Machine-learning estimates for real and hypothetical materials:

compound & theory & valence offset (film less substrate) [eV] \\
\hline
cubic GeTe(100)/SnSe(010) [Cmcm] heterojunction & ML-r2SCAN+rVV10 with HSE06 band edges & 0.30 \\
LuNbO4(010)/BaS(100) heterojunction & ML-r2SCAN+rVV10 with HSE06 band edges & -2.65 \\